Surrogate-model predictions

titanium disilicide (010) [Cmcm]/Ir3Si(101) [I4/mcm]; ML-predicted r2SCAN+rVV10; work of separation 4.92 J/m²
zirconium silicon selenide (001) [P4/nmm]/zirconium dodecaboride (110) [Fm-3m]; ML-predicted r2SCAN+rVV10; work of separation 1.09 J/m²
TiAlN2(001) [P4/mmm] [rock salt (100)]/MgRh2O4(100) [Fd-3m]; ML-predicted r2SCAN+rVV10 (remark: this method failed a lab check: work of separation); work of separation 3.99 J/m²
P6/mmm ThIr5(10-10) on Cmcm FeAl6(111); ML-predicted r2SCAN+rVV10; work of separation 4.26 J/m²
titanium(0001) [P6_3/mmc]/Cu2HgSiTe4(001) [I-42m]; ML-predicted r2SCAN+rVV10 (remark: this method failed a lab check: work of separation); work of separation 2.55 J/m²
titanium(III) oxide (01-12) [R-3c]/tungsten trioxide (001) [P4/nmm]; ML-predicted r2SCAN+rVV10 (remark: this method failed a lab check: work of separation); work of separation 1.66 J/m²
Cu3Au(111) [Pm-3m]/hafnium ditelluride (0001) [P-3m1]; ML-predicted r2SCAN+rVV10; work of separation 0.88 J/m²
Fm-3m Co2MnSi(111) on Im-3m Fe(111); ML-predicted r2SCAN+rVV10; work of separation 5.92 J/m²
P6/mmm YCu5(11-21) on P63/mmc BaAgSb(11-20); ML-predicted r2SCAN+rVV10 (remark: this method failed a lab check: work of separation); work of separation 1.66 J/m²
ruthenium dioxide (100) [P4_2/mnm]/YAg(110) [Pm-3m]; ML-predicted r2SCAN+rVV10; work of separation 3.7 J/m²
magnesium oxide (100) [Fm-3m]/cobalt(II) fluoride (110) [P4_2/mnm]; ML-predicted r2SCAN+rVV10; work of separation 0.96 J/m²
PdCoO2(01-12) [R-3m]/NdCd(110) [Pm-3m]; ML-predicted r2SCAN+rVV10; work of separation 3.02 J/m²
iron monoboride (001) [Pnma]/beryllium selenide (110) [F-43m]; ML-predicted r2SCAN+rVV10 (remark: this method failed a lab check: work of separation); work of separation 0.74 J/m²
zirconium monotelluride (10-10) [P-6m2]/erbium oxyselenide (0001) [P-3m1]; ML-predicted r2SCAN+rVV10 (remark: this method failed a lab check: work of separation); work of separation 0.38 J/m²
vanadium(110)/Co-terminated cobalt monosilicide (111); ML-predicted r2SCAN+rVV10 (remark: this method has passed no lab check, and failed one on pairs that react); work of separation 4.68 J/m²
Im-3m Li(110) on F-43m CuI(111)B; ML-predicted r2SCAN+rVV10 (remark: this method failed a lab check: work of separation); work of separation 0.97 J/m²
iron(110)/B-terminated niobium diboride (0001); ML-predicted r2SCAN+rVV10 (remark: this method has passed no lab check, and failed one on pairs that react); work of separation 4.7 J/m²
Pt3Sn(111)/zirconium silicate (101); ML-predicted r2SCAN+rVV10 (remark: this method failed a lab check: a work of adhesion's change between two substrates); work of separation 1.3 J/m²
P6/mmm YB2(10-10) on Pbcn Mo2C(010); ML-predicted r2SCAN+rVV10; work of separation 5.44 J/m²
dititanium carbide (110) [Fd-3m]/germanium telluride (100) [Fm-3m]; ML-predicted r2SCAN+rVV10 (remark: this method failed a lab check: work of separation); work of separation 3.79 J/m²
Y3Ge5(010) [Fdd2]/scandium monosilicide (010) [Cmcm]; ML-predicted r2SCAN+rVV10; work of separation 1.61 J/m²
NdCd(110) [Pm-3m]/iridium triantimonide (110) [Im-3]; ML-predicted r2SCAN+rVV10 (remark: this method failed a lab check: work of separation); work of separation 2.15 J/m²
sodium(110) [Im-3m]/LuNiSb(110) [F-43m]; ML-predicted r2SCAN+rVV10 (remark: this method failed a lab check: work of separation); work of separation 0.98 J/m²
trimolybdenum silicide (110) [Pm-3n]/cobalt(110) [Fm-3m]; ML-predicted r2SCAN+rVV10; work of separation 5.04 J/m²